Estimates for ideal, clean interfaces

When F-43m InAs(110) deposited on Pnma ThSe2(101) is calculated with ML-estimated r2SCAN+rVV10, the interface separation energy is 0.62 J m-2.
When Pm-3m LaSn3(110) on P42/m PdS(110) is calculated with ML-estimated r2SCAN+rVV10 (remark: this method failed a lab check: work of separation), the interface separation energy is 2.13 J m-2.
When Cu(001) on SrHfO3(001) (orthorhombic perovskite structure) is calculated with ML-estimated r2SCAN+rVV10 (remark: this method failed a lab check: a work of adhesion's change between two substrates), the work of interfacial separation per unit area is 1.25 J m-2.
We ran ML-estimated r2SCAN+rVV10 on La(001) on Al2O3(100) (β-gallia structure) (remark: this method failed a lab check: a work of adhesion's change between two substrates) and found that its work of interfacial separation per unit area is 0.59 J m-2.
When a film of Ir(001) on TiSi2(010) (C54 type) is calculated with ML-estimated r2SCAN+rVV10 (remark: this method has passed no lab check, and failed one on pairs that react), the work of interfacial separation per unit area is 5.16 J m-2.
We ran ML-estimated r2SCAN+rVV10 on I4_1md TaAs(103) deposited on I4/mmm WSi2(101) and found that its interface separation energy is 2.07 J m-2.
We ran ML-estimated r2SCAN+rVV10 on Cmme Pb2OClF(010) on F-43m TiCoSb(100) and found that its interface separation energy is 1 J m-2.
We ran ML-estimated r2SCAN+rVV10 on R-3m SmSI(0001) deposited on R-3m RbTmS2(10-14) and found that its interface separation energy is 0.26 J m-2.
We ran ML-estimated r2SCAN+rVV10 on P6_3/mmc NbSe2(0001) deposited on Cmcm CaAg(111) and found that its interface separation energy is 1.85 J m-2.
We ran ML-estimated r2SCAN+rVV10 on I-4 Ni3P(100) deposited on Fm-3m Co2FeAl(100) and found that its interface separation energy is 3.92 J m-2.
We ran ML-estimated r2SCAN+rVV10 on P-6m2 WN(0001) deposited on P6_3mc CdS(0001)A (remark: this method failed a lab check: work of separation) and found that its interface separation energy is 2.55 J m-2.
We ran ML-estimated r2SCAN+rVV10 on Cmcm ScGe2(021) deposited on Fm-3m AgBr(110) (remark: this method failed a lab check: work of separation) and found that its interface separation energy is 1.04 J m-2.
We ran ML-estimated r2SCAN+rVV10 on Cmcm NiB(010) deposited on P6_3/mmc Ru(10-10) and found that its interface separation energy is 4.26 J m-2.
When P6/mmm NdGa2(0001) deposited on P6_3mc CdSe(10-10) is calculated with ML-estimated r2SCAN+rVV10 (remark: this method failed a lab check: work of separation), the interface separation energy is 1.7 J m-2.
When Im-3m V(111) deposited on Fm-3m Au(111) is calculated with ML-estimated r2SCAN+rVV10, the interface separation energy is 3.62 J m-2.
We ran ML-estimated r2SCAN+rVV10 on Pa-3 ZnSe2(110) deposited on P4_2/mnm TiO2(110) and found that its interface separation energy is 0.89 J m-2.
We ran ML-estimated r2SCAN+rVV10 on Pnnm PtGe2(110) deposited on Fddd TiSi2(010) and found that its interface separation energy is 2.13 J m-2.
We ran ML-estimated r2SCAN+rVV10 on P63/mmc PdTe(10-10) on Cmc21 HfGeTe4(010) (remark: this method failed a lab check: work of separation) and found that its interface separation energy is 0.37 J m-2.
When P6_3/mmc Nb2GaC(0001) deposited on C2/m Pt3Si(110) is calculated with ML-estimated r2SCAN+rVV10, the interface separation energy is 5.34 J m-2.
When P63/mmc Na3Sb(0001) on Imm2 SrSi6N8(010) is calculated with ML-estimated r2SCAN+rVV10, the interface separation energy is 0.75 J m-2.
When a film of Ba(110) on Sn-ended orthorhombic perovskite-structured CaSnO3(010) is calculated with ML-estimated r2SCAN+rVV10 (remark: this method failed a lab check: a work of adhesion's change between two substrates), the work of interfacial separation per unit area is 3.11 J m-2.
When Imma BaAg2(121) deposited on Fd-3m LaMg2(100) is calculated with ML-estimated r2SCAN+rVV10, the interface separation energy is 1.36 J m-2.
When P63/mcm Sc5Si3(10-10) on Pnma TiB(101) is calculated with ML-estimated r2SCAN+rVV10, the interface separation energy is 4.27 J m-2.
We ran ML-estimated r2SCAN+rVV10 on R-3c InF3(10-14) deposited on Fm-3m Cs2ZrCl6(110) and found that its interface separation energy is 0.57 J m-2.
When F-43m InSb(111)A deposited on R-3m RbLaSe2(0001) is calculated with ML-estimated r2SCAN+rVV10, the interface separation energy is 0.26 J m-2.
We ran ML-estimated r2SCAN+rVV10 on I41/a SrZnF4(101) on Pnma SrH2(011) and found that its interface separation energy is 1.49 J m-2.
We ran ML-estimated r2SCAN+rVV10 on Im-3m Ir3Ge7(110) on P42/mnm IrO2(100) and found that its interface separation energy is 2.42 J m-2.
We ran ML-estimated r2SCAN+rVV10 on Fm-3m Au(110) deposited on Fm-3m NbN(100) and found that its interface separation energy is 1.77 J m-2.
We ran ML-estimated r2SCAN+rVV10 on a film of Ga(010) on rutile-structured RuO2(110) (remark: this method has passed no lab check, and failed one on pairs that react) and found that its work of interfacial separation per unit area is 2.23 J m-2.
We ran ML-estimated r2SCAN+rVV10 on P2_13 CoSi(110) deposited on P6_222 CrSi2(10-10) (remark: this method failed a lab check: work of separation) and found that its interface separation energy is 4.02 J m-2.
We ran ML-estimated r2SCAN+rVV10 on a film of Al(111) on fluorite-structured PbF2(110) (remark: this method failed a lab check: a work of adhesion's change between two substrates) and found that its work of interfacial separation per unit area is 0.76 J m-2.
When Immm CsO(011) on Pna21 ZnSiN2(100) is calculated with ML-estimated r2SCAN+rVV10, the interface separation energy is 0.55 J m-2.